# A fitted model's guesses for real and hypothetical materials

| formula | theory | remark | separation work [J/m^2] |
|---|---|---|---|
| c-BN(100) covered by half-Heusler NbFeSb(110), lattice match 2 | ML-r²SCAN+rVV10 | this method failed a lab check | 3.05 |
| rhombohedral Bi<sub>2</sub>Te<sub>2</sub>Se(0001) covered by δ-NbN(100) | ML-r²SCAN+rVV10 | this method failed a lab check | 0.71 |
| tetragonal Mo<sub>2</sub>B(101) covered by tetragonal BiOI(001) | ML-r²SCAN+rVV10 | this method failed a lab check | 0.93 |
| hexagonal Pd<sub>2</sub>Si(11-21) covered by orthorhombic ScSi(010) | ML-r²SCAN+rVV10 | this method failed a lab check | 2.53 |
| tetragonal Si<sub>3</sub>Ge(112) [diamond structure (110)] covered by cubic ZrO<sub>2</sub>(111) | ML-r²SCAN+rVV10 | this method failed a lab check | 1.31 |
| rhombohedral MgTiO<sub>3</sub>(0001) covered by hexagonal SrPd<sub>5</sub>(11-21) | ML-r²SCAN+rVV10 | this method failed a lab check | 1.33 |
| Pa-3 PtP2(110) on P63/mmc PtSb(10-10) | ML-r²SCAN+rVV10 | this method failed a lab check | 1.60 |
| tetragonal Ga<sub>2</sub>AsP(100) [zincblende (110)] covered by hexagonal Nb<sub>2</sub>AlC(0001) | ML-r²SCAN+rVV10 | this method failed a lab check | 3.21 |
| orthorhombic LaGaO<sub>3</sub>(001) covered by half-Heusler TmNiSb(110) | ML-r²SCAN+rVV10 | this method failed a lab check | 1.87 |
| tetragonal Ni<sub>3</sub>P(101) covered by hexagonal C(0001), lattice match 2 | ML-r²SCAN+rVV10 | this method failed a lab check | 0.55 |
| tetragonal TiAl(110) covered by cubic Ar(111), lattice match 2 | ML-r²SCAN+rVV10 | this method failed a lab check | 0.19 |
| R-3m Sr3V2O8(0001) on Cmcm Ta3N5(110) | ML-r²SCAN+rVV10 | this method failed a lab check | 1.19 |
| tetragonal TaTe<sub>4</sub>(110) covered by tetragonal HgCdTe<sub>2</sub>(100) [zincblende (110)] | ML-r²SCAN+rVV10 | this method failed a lab check | 0.31 |
| orthorhombic AlTaO<sub>4</sub>(010) covered by trigonal BaMg<sub>2</sub>P<sub>2</sub>(0001) | ML-r²SCAN+rVV10 | this method failed a lab check | 1.25 |
| Pnma PdSi(011) on R-3c AlF3(0001) | ML-r²SCAN+rVV10 | this method failed a lab check | 0.76 |
| hexagonal Zn(0001) covered by orthorhombic FeAl<sub>3</sub>Si<sub>2</sub>(001) | ML-r²SCAN+rVV10 | this method failed a lab check | 1.89 |
| cuprite Cu<sub>2</sub>O(110) covered by cubic Ir(100) | ML-r²SCAN+rVV10 | this method failed a lab check | 2.72 |
| Cmc21 MoP2(111) on P213 RhSi(100) | ML-r²SCAN+rVV10 | this method failed a lab check | 2.41 |
| orthorhombic PdGe(101) covered by hexagonal Mg(0001) | ML-r²SCAN+rVV10 | this method failed a lab check | 2.08 |
| tetragonal BiOI(001) covered by rhombohedral RbHoO<sub>2</sub>(10-14) | ML-r²SCAN+rVV10 | this method failed a lab check | 0.29 |
| Cmc21 SrBi2Ta2O9(100) on Fm-3m Na2Se(111) | ML-r²SCAN+rVV10 | this method failed a lab check | 0.67 |
| rhombohedral RbTmO<sub>2</sub>(0001) covered by tetragonal AgInS<sub>2</sub>(101) | ML-r²SCAN+rVV10 | this method failed a lab check | 0.41 |
| pyrochlore Bi<sub>2</sub>Ru<sub>2</sub>O<sub>7</sub>(100) covered by cubic NbC(100) | ML-r²SCAN+rVV10 | this method failed a lab check | 1.61 |
| orthorhombic Zn<sub>2</sub>SnO<sub>4</sub>(001) [spinel (100)] covered by orthorhombic PbZrO<sub>3</sub>(001) | ML-r²SCAN+rVV10 | this method failed a lab check | 2.18 |
| hexagonal Ru(0001) covered by cubic LaSn<sub>3</sub>(100) | ML-r²SCAN+rVV10 | this method failed a lab check | 3.12 |
| bcc Ta(110) covered by L12 Ni<sub>3</sub>Si(111) | ML-r²SCAN+rVV10 | this method failed a lab check | 5.06 |
| monoclinic BiVO<sub>4</sub>(11-1) covered by orthorhombic Sb<sub>2</sub>Se<sub>3</sub>(100) | ML-r²SCAN+rVV10 | this method failed a lab check | 0.29 |
| Pmmn Cu3Sn(100) on P63/mmc K3As(0001) | ML-r²SCAN+rVV10 | this method failed a lab check | 0.66 |
| Pm-3m ScAl3(100) on Fd-3m NdPt2(111), fit 4 | ML-r²SCAN+rVV10 | this method failed a lab check | 3.28 |
| Pm-3m YAg(110) on F-43m GaN(110) | ML-r²SCAN+rVV10 | this method failed a lab check | 2.45 |
| Fm-3m Co2MnSn(100) on Im-3m W(110) | ML-r²SCAN+rVV10 | this method failed a lab check | 5.64 |
| orthorhombic Cu<sub>3</sub>Sn(001) covered by perovskite CaSnO<sub>3</sub>(100) | ML-r²SCAN+rVV10 | this method failed a lab check | 1.32 |